Estimates, from a fitted model

# ML-estimated lattice constant [Å]; ML-estimated Young's modulus [GPa]; ML-estimated atomic volume [Å³]; ML-estimated bulk modulus [GPa]
Cu2C (R-3m): 3.56 150 11.0 145
tetragonal Cu2TiGe2 (I4/mmm): 4.00 156 14.4 126
tetragonal Ni2Mn1.41In0.59 (P4/mmm): 4.60 129 13.6 118
hexagonal ScN2 (P6/mmm): 3.86 272 10.1 180
TmPt1.6Ni0.4B (P6222): 7.5 172 14.9 182
tetragonal SnNb5 (P4/mmm): 4.50 147 18.3 166
trigonal RhCs2N2 (P-3m1): 5.83 32.2 27 24.1
YbPd3B2 (P6/mmm): 5.64 156 13.1 176
tetragonal Tm4Ge2Se3O7 (I41/amd): 8.8 130 15.3 113
tetragonal SeCu2Ge2 (I4/mmm): 3.94 87 17.5 77
Ni0.03Os0.97 (P63/mmc): 2.78 632 14.0 401
KYbGaCl6 (P-31c): 8.4 19.6 28 15.5
trigonal Ca0.87Ba0.13Mn2As2 (P-3m1): 4.26 82 23 49.0
Sb8Sn26.4Si17.6 (Pm-3n): 6.6 69 28 56
LaHf2 (Fd-3m): 7.7 71 27 65
tetragonal Ca3H2S2O10 (P43212): 6.8 66 12.0 57
InSbF6 (R-3): 7.5 24.6 16.0 15.6
cubic VNaCs2F6 (Fm-3m): 8.6 52 16.9 38.6
tetragonal Tl2SiHgS4 (I-42m): 8.1 28.1 25 29.4
Rb2BiF6 (P-31m): 7.2 27.5 18.4 21.9
K2AgBiBrI5 (Fm-3m): 11.1 19.5 40 18.7
tetragonal Sr2TlCu0.94Ag0.06O5.24 (P4/mmm): 4.00 112 13.8 113
Cu3Ge0.45Sn0.55S4 (I-42m): 5.41 78 18.9 77
I3Sb7 (Im-3m): 6.8 30.8 36 24.3